Machine-learning estimates, not calculations

ML-predicted HSE06 run on o-HfO2 (space group Pca21, no. 29), F–Be defect pair (F_{O}–Be_{i}) finished: E_bind (> 0 is attractive) for F_{O}^• + Be_{i}^•• -> (F_{O}–Be_{i})^••• = -0.36 eV
ML-predicted r2SCAN run on SiC (space group F-43m, no. 216), migration of the W_{C}–Va_{C} pair, 3C, charge state 0 finished: migration barrier = 4.97 eV